{"compound": "amorphous Al46Zn28Zr26 oxide", "method": "ML-r2SCAN+rVV10", "remark": "a learned potential made the glass", "material density [g cm⁻³]": 4.42}
{"compound": "non-crystalline Ge36As33Sb20Te11", "method": "ML-r2SCAN+rVV10", "remark": "a learned potential made the glass", "material density [g cm⁻³]": 5.45}
{"compound": "non-crystalline Nb0.44Zr0.33Sc0.23O0.862N0.828", "method": "ML-r2SCAN+rVV10", "remark": "a learned potential made the glass", "material density [g cm⁻³]": 5.18}
{"compound": "non-crystalline As45Sb55", "method": "ML-r2SCAN+rVV10", "remark": "a learned potential made the glass", "material density [g cm⁻³]": 5.79}
{"compound": "non-crystalline Ag22Te20Se58", "method": "ML-r2SCAN+rVV10", "remark": "a learned potential made the glass", "material density [g cm⁻³]": 5.93}
{"compound": "a-Fe53Zr36B11", "method": "ML-DFT-r2SCAN", "remark": "a learned potential made the glass", "material density [g cm⁻³]": 7.00}
{"compound": "amorphous Sb24Si17K6Te53", "method": "ML-r2SCAN+rVV10", "remark": "a learned potential made the glass", "material density [g cm⁻³]": 5.03}
{"compound": "amorphous Zr66Hf34 oxynitride with 22% N", "method": "ML-r2SCAN+rVV10", "remark": "a learned potential made the glass", "material density [g cm⁻³]": 7.01}